ML-r²SCAN gives Hf2ScTi4NbO16 in P-1, No. 2 a shear modulus of 82 GPa. ML-r²SCAN gives Sr3O2F2 in Cmc2_1, No. 36 a shear modulus of 27.7 GPa.